# ML estimates for materials that may not exist

| crystal | space group | theory | work function [eV] |
|---|---|---|---|
| AsS (0001) | P-3m1 | ML-r2SCAN+D4 | 4.9 |